Estimates, from a fitted model

# ML-estimated transverse acoustic velocity [km s⁻¹]; ML-estimated point of fusion [K]; ML-estimated shear modulus μ [GPa]; ML-estimated heat conductivity [W/(m K)]; ML-estimated formation enthalpy [eV/atom]
Zr3SnN, 3.04 2200 71 11.4 -1.17
ZrPd2Ru, 2.87 1900 89 35.3 -0.60
Sc3S4, 3.83 2000 46.9 15.4 -2.20
Cd3Cr2(SiO4)3, 3.53 1900 72 3.18 -2.46